amorphous Ga7Si8Te85 by ML-HSE06 (remark: a learned potential made the glass) → predicted electronic band gap ignoring tail states 1.27 eV